Learned estimates of DFT results for known or invented materials.

Calculations on TiBaAsP₂ (I4̄m2) with ML-r2SCAN yield an interband ε2 (0.5 eV) of 13.
Calculations on ZnSc (Pm3̄m) with ML-r2SCAN yield an interband ε2 (0.5 eV) of 5.
With ML-r2SCAN+rVV10, we obtain for Bi₄AgAl₂ (P4̄m2) an interband ε2 (0.5 eV) of 60.
With ML-r2SCAN, we obtain for NiMn₂Ge₂ (Pmc2₁) an interband ε2 (0.5 eV) of 54.
With ML-r2SCAN, we obtain for Pd₄IrMg₅ (P4/mmm) an interband ε2 (0.5 eV) of 72.
With ML-r2SCAN, we obtain for CoFeZrSi₂ (I4̄m2) an interband ε2 (0.5 eV) of 42.
Calculations on SnF (R3̄m) with ML-r2SCAN yield an interband ε2 (0.5 eV) of 2.5.
With ML-r2SCAN, we obtain for Sn₄CuGe₄ (P1) an interband ε2 (0.5 eV) of 14.